ML estimates for real and hypothetical materials.

ML-r2SCAN predicts that amorphous SiO2/HfO2 with an oxide layer of 50% Cs and 50% W (remark: a learned potential made the glass; this method failed a lab check; the HfO2 is largely crystalline) has a threshold shift of -1.230 V.

ML-r2SCAN predicts that amorphous SiO2/HfO2 with an oxide layer of 75% Yb and 25% Tl (remark: a learned potential made the glass; this method failed a lab check; the HfO2 is largely crystalline) has a threshold shift of -0.493 V.

ML-r2SCAN predicts that a-SiO₂/(Yb,Hg)Ox/a-HfO₂ (Yb:Hg = 75:25 in the interlayer) (remark: a learned potential made the glass; this method failed a lab check; the HfO2 is largely crystalline) has a threshold shift of -0.550 V.

ML-r2SCAN gives amorphous SiO2/HfO2 with an oxide layer of 75% Sc and 25% Sr (remark: a learned potential made the glass; this method failed a lab check; the HfO2 is largely crystalline) a threshold shift of -0.453 V.

ML-r2SCAN predicts that a-SiO₂/(Ba,Bi)Ox/a-HfO₂ (Ba:Bi = 75:25 in the interlayer) (remark: a learned potential made the glass; this method failed a lab check; the HfO2 is largely crystalline) has a threshold shift of -1.297 V.

ML-r2SCAN predicts that amorphous SiO2/HfO2 with an oxide layer of 50% Tb and 50% Dy (remark: a learned potential made the glass; this method failed a lab check; the HfO2 is largely crystalline) has a threshold shift of -0.400 V.

ML-r2SCAN gives the a-SiO₂/a-HfO₂ interface with Al–Y oxide interlayer (cation ratio 50:50, total cation dose 3.6×10¹⁴ cm⁻²) (remark: a learned potential made the glass; this method failed a lab check; the HfO2 is largely crystalline) a threshold shift of -0.171 V.

ML-r2SCAN predicts that a-SiO₂/(Be,Y)Ox/a-HfO₂ (Be:Y = 75:25 in the interlayer) (remark: a learned potential made the glass; this method failed a lab check; the HfO2 is largely crystalline) has a threshold shift of -0.070 V.

ML-r2SCAN predicts that a-SiO₂/(Ge,Pr)Ox/a-HfO₂ (Ge:Pr = 50:50 in the interlayer) (remark: a learned potential made the glass; this method failed a lab check; the HfO2 is largely crystalline) has a threshold shift of -0.338 V.

ML-r2SCAN gives a-SiO₂/(C,Sc)Ox/a-HfO₂ (C:Sc = 75:25 in the interlayer) (remark: a learned potential made the glass; this method failed a lab check; the HfO2 is largely crystalline) a threshold shift of -0.460 V.

ML-r2SCAN predicts that amorphous SiO2/HfO2 with an oxide layer of 75% La and 25% Na (remark: a learned potential made the glass; this method failed a lab check; the HfO2 is largely crystalline) has a threshold shift of -0.968 V.

ML-r2SCAN gives a-SiO₂/(Ta,V)Ox/a-HfO₂ (Ta:V = 75:25 in the interlayer) (remark: a learned potential made the glass; this method failed a lab check; the HfO2 is largely crystalline) a threshold shift of -0.285 V.